| Crystal | Method | Density (d) [g cm⁻³] |
|---|---|---|
| melt-quenched amorphous Si0.43Ti0.37Sc0.2O1.9 | an ML model of a learned potential | 3.12 |
| amorphous As33Ge13S47Se7 | an ML model of a learned potential | 3.17 |
| amorphous Ge30Si14Sb2Te43S11 | an ML model of a learned potential | 4.53 |
| amorphous Si77Ta14Y9 oxynitride with 25% N | an ML model of a learned potential | 3.54 |
| melt-quenched amorphous As27Ga18Se55 | an ML model of a learned potential | 4.49 |
| amorphous Si19Ge10Te71 | an ML model of a learned potential | 4.71 |
| melt-quenched amorphous Si0.64Mg0.34Y0.02O1.65 | an ML model of a learned potential | 2.51 |
| melt-quenched amorphous Si0.69Y0.25Ta0.06O1.905 | an ML model of a learned potential | 3.27 |
| melt-quenched amorphous Al0.55Si0.45OxNy (N/(N+O) = 0.2) | an ML model of a learned potential | 2.74 |
| melt-quenched amorphous Si0.7Y0.21Sc0.09O1.85 | an ML model of a learned potential | 2.94 |
| melt-quenched amorphous Si0.75Al0.19Ti0.06O1.905 | an ML model of a learned potential | 2.27 |
| amorphous As23Ge16S42Se19 | an ML model of a learned potential | 3.20 |
| melt-quenched amorphous Si0.7Al0.24La0.06OxNy (N/(N+O) = 0.09) | an ML model of a learned potential | 2.69 |
| melt-quenched amorphous S26Sb10Se49Si15 | an ML model of a learned potential | 3.42 |
| melt-quenched amorphous Te0.43Al0.39Mg0.12Sc0.06O1.655 | an ML model of a learned potential | 3.97 |
| melt-quenched amorphous Si0.85Sc0.15OxNy (N/(N+O) = 0.35) | an ML model of a learned potential | 2.74 |